BaZn(SO4)2 (C2/m) by ML-r2SCAN+U and HSE06 → static dielectric constant 9.5